Co12La2P7 [P-6, hexagonal]
functional: ML-r2SCAN
650 nm reflectance: 52.7 %

Al4Mo3Ir2Au3 [C2]
functional: ML-r2SCAN
650 nm reflectance: 54.3 %

Cr3HfMo3Ta2Zr3 [Pm, monoclinic]
functional: ML-r2SCAN
650 nm reflectance: 58.0 %

AlLaRu [Pnma, orthorhombic]
functional: ML-r2SCAN
650 nm reflectance: 57.0 %

Ba3Ca3Ge4 [I-43m, cubic]
functional: ML-r2SCAN
650 nm reflectance: 40.4 %

Al11CaLa15Ru3Sr [P63/mcm, hexagonal]
functional: ML-r2SCAN
650 nm reflectance: 57.0 %

Mn5NaP3 [Pnma, orthorhombic]
functional: ML-r2SCAN
650 nm reflectance: 47.2 %

InNiSr4 [P-1, triclinic]
functional: ML-r2SCAN
650 nm reflectance: 56.9 %